U2AgTl2Se6 (C2/m, monoclinic) was studied in ML-hybrid DFT (HSE06), where its predicted band-gap energy equals 0.26 eV. Within ML-hybrid DFT (HSE06), V3Ga7O18 (P2_1/c, monoclinic) is found to have a predicted band-gap energy of 4.35 eV. Within ML-hybrid DFT (HSE06), potassium pyrosulfate (K2S2O7) (C2/c, monoclinic) is found to have a predicted band-gap energy of 7.47 eV. Sr4HgSb2Te2 (Pccm) was studied in ML-hybrid DFT (HSE06), where its predicted band-gap energy equals 0.84 eV. AlGaAg2Te4 (Pmn2_1, orthorhombic) was studied in ML-G0W0 with spin-orbit coupling, where its predicted band-gap energy equals 1.28 eV. Li4NaH5 (R-3m, rhombohedral) was studied in ML-hybrid DFT (HSE06), where its predicted band-gap energy equals 4.35 eV. WIn2O6 (Pnnm, orthorhombic) was studied in ML-hybrid DFT (HSE06), where its predicted band-gap energy equals 3.86 eV. Hg2Li4P2Se (P-3m1, trigonal) was studied in ML-G0W0 with spin-orbit coupling, where its predicted band-gap energy equals 1.39 eV. Within ML-hybrid DFT (HSE06), CsKP2S6 (Pmmn) is found to have a predicted band-gap energy of 3.16 eV. Within ML-hybrid DFT (HSE06), CsAu(SeO4)2 (C2/m) is found to have a predicted band-gap energy of 3.12 eV. Rb9Mn2Cr2Cl19 (P-4) was studied in ML-hybrid DFT (HSE06), where its predicted band-gap energy equals 2.96 eV. Within ML-hybrid DFT (HSE06), Au4KRb2Cs (R-3m, rhombohedral) is found to have a predicted band-gap energy of 1.03 eV. boron arsenate (BAsO4) (Cmmm, orthorhombic) was studied in ML-hybrid DFT (HSE06), where its predicted band-gap energy equals 2.81 eV. Within ML-hybrid DFT (HSE06), C18H32Cl2N2O4 (P-1, triclinic) is found to have a predicted band-gap energy of 5.31 eV. Within ML-HSEsol, ZnCd3S4 (P-43m, cubic) is found to have a predicted band-gap energy of 2.34 eV. RhNiPrGe2 (I-4m2, tetragonal) was studied in ML-hybrid DFT (HSE06) (remark: 4f levels left out), where its predicted band-gap energy equals 0.00 eV. Within ML-GW (G0W0 from r2SCAN), PuK2Cl5 (Pnma, orthorhombic) is found to have a predicted band-gap energy of 3.73 eV. Ga2Mg2S5 (P-3m1, trigonal) was studied in ML-DD-RSH-CAM, where its predicted band-gap energy equals 2.96 eV. Within ML-hybrid DFT (HSE06), RbLa8HgO10F8 (P4mm) is found to have a predicted band-gap energy of 1.53 eV. Ge8Te8Se7SO8 (P21/m) was studied in ML-hybrid DFT (HSE06), where its predicted band-gap energy equals 0.88 eV. LaY2W3Cl3O12 (Pnma) was studied in ML-DD-RSH-CAM with spin-orbit coupling, where its predicted band-gap energy equals 5.73 eV. Na10Y8MnSi7O34 (I-4) was studied in ML-hybrid DFT (HSE06), where its predicted band-gap energy equals 2.47 eV. TiLaSbS6 (P2_1/m, monoclinic) was studied in ML-hybrid DFT (HSE06), where its predicted band-gap energy equals 0.92 eV. calcium titanium silicate (CaTiSiO5) (C2/c, monoclinic) was studied in ML-DD-r2SCANH with spin-orbit coupling, where its predicted band-gap energy equals 5.74 eV.